Surrogate-model predictions

We ran ML-HSE06 on an arsenic-on-silicon substitution complexed with an interstitial vanadium atom in zinc-blende SiGe (ordered alloy) and found that its binding energy (positive if they attract) (Fermi level at the valence band's top) is -0.48 eV.